H dissolved in Ti at 900 K | ML-r2SCAN | grain boundary segregation free energy: 0.01 eV
V dissolved in Ir at 650 K | ML-r2SCAN | grain boundary segregation free energy: -0.14 eV
W dissolved in Al at 550 K | ML-r2SCAN | grain boundary segregation free energy: -0.36 eV
S dissolved in Cu at 400 K | ML-r2SCAN | grain boundary segregation free energy: -1.04 eV
In dissolved in Au at 700 K | ML-r2SCAN | grain boundary segregation free energy: -0.24 eV
S dissolved in Al at 700 K | ML-r2SCAN | grain boundary segregation free energy: -1.04 eV
F dissolved in Pt at 650 K | ML-r2SCAN | grain boundary segregation free energy: -0.62 eV
Mo dissolved in Ti at 600 K | ML-r2SCAN | grain boundary segregation free energy: -0.41 eV
Rh dissolved in Ni at 850 K | ML-r2SCAN | grain boundary segregation free energy: -0.24 eV
Zn in Co at 600 K | ML-r2SCAN | grain boundary segregation free energy: -0.15 eV
Se in Ru at 700 K | ML-r2SCAN | grain boundary segregation free energy: -1.21 eV
Cl dissolved in Ag at 700 K | ML-r2SCAN | grain boundary segregation free energy: -0.48 eV
N-doped hcp-Co at 850 K | ML-r2SCAN | grain boundary segregation free energy: -0.49 eV
B dissolved in Ni at 750 K | ML-r2SCAN | grain boundary segregation free energy: -1.60 eV
Be in Ta at 800 K | ML-r2SCAN | grain boundary segregation free energy: -1.79 eV
Pd dissolved in Al at 900 K | ML-r2SCAN | grain boundary segregation free energy: -0.36 eV
Sc-doped hcp-Co at 600 K | ML-r2SCAN | grain boundary segregation free energy: -0.70 eV
Li dissolved in Ag at 550 K | ML-r2SCAN | grain boundary segregation free energy: -0.09 eV
N dissolved in Rh at 450 K | ML-r2SCAN | grain boundary segregation free energy: -0.94 eV
Ti-doped hcp-Co at 700 K | ML-r2SCAN | grain boundary segregation free energy: -0.31 eV
Ru in Al at 550 K | ML-r2SCAN | grain boundary segregation free energy: -0.48 eV
Sr in Ni at 500 K | ML-r2SCAN | grain boundary segregation free energy: -2.21 eV
Cd in Au at 900 K | ML-r2SCAN | grain boundary segregation free energy: -0.22 eV
S in Au at 400 K | ML-r2SCAN | grain boundary segregation free energy: -0.72 eV
In in Ir at 850 K | ML-r2SCAN | grain boundary segregation free energy: -0.78 eV
Ge in W at 850 K | ML-r2SCAN | grain boundary segregation free energy: -1.48 eV
P dissolved in Al at 700 K | ML-r2SCAN | grain boundary segregation free energy: -0.57 eV
Zr dissolved in Ag at 400 K | ML-r2SCAN | grain boundary segregation free energy: -0.19 eV
Cd dissolved in Al at 750 K | ML-r2SCAN | grain boundary segregation free energy: -0.37 eV
Ga dissolved in W at 750 K | ML-r2SCAN | grain boundary segregation free energy: -0.99 eV
Mn dissolved in Cu at 500 K | ML-r2SCAN | grain boundary segregation free energy: -0.24 eV
I in Cu at 750 K | ML-r2SCAN | grain boundary segregation free energy: -1.27 eV